Machine-learning estimates, not calculations

ML-predicted r2SCAN+rVV10 predicts that I41md NbAs(101) on Im-3m Li(110) has a work of separation of 2.37 J/m².
ML-predicted r2SCAN+rVV10 gives Fm-3m LaSe(100) on F-43m NdPdBi(100) (remark: this method failed a lab check: work of separation) a work of separation of 1.17 J/m².
ML-predicted r2SCAN+rVV10 gives Ni<sub>3</sub>Ge (100) grown on Rh (111) a work of separation of 5 J/m².
ML-predicted r2SCAN+rVV10 gives TaN (10-10) (P-6m2) grown on BaMoO<sub>4</sub> (101) (remark: this method failed a lab check: work of separation) a work of separation of 0.38 J/m².
ML-predicted r2SCAN+rVV10 predicts that Li<sub>2</sub>ZrF<sub>6</sub> (10-10) grown on AgInO<sub>2</sub> (01-12) has a work of separation of 0.43 J/m².
ML-predicted r2SCAN+rVV10 gives P-6m2 GaSe(0001) on I4/mmm Ca4Bi2O(001) a work of separation of 0.33 J/m².
ML-predicted r2SCAN+rVV10 gives B<sub>6</sub>O (01-12) grown on zinc-blende BN (100) a work of separation of 4.1 J/m².
ML-predicted r2SCAN+rVV10 predicts that Rb<sub>3</sub>AuO (110) grown on BaSiN<sub>2</sub> (010) has a work of separation of 1.03 J/m².